Machine-learning estimates, not calculations

According to estimated DFT-HSE06, the Y-N pair (Y_Ga–N_O) in monoclinic gallia has an association energy (EF at midgap, positive = bound) of -0.44 eV.

According to ML-predicted DFT-HSE06, the N-Cl pair (Nᵢ–Cl_O) in monoclinic zirconium oxide (remark: shallow levels aren't counted) has an E(−1/−2) - E_VBM of 4.95 eV.

According to ML-estimated DFT-HSE06, the W-Sr pair (W_Ga–Sr_Ga) in gallium(III) arsenide (GaAs) has an association energy (neutral defects, positive = bound) of 1.38 eV.

According to ML-predicted DFT-r2SCAN, diffusion of interstitial Mo in diamond-cubic carbon (charge state +1) has a migration barrier of 3.05 eV.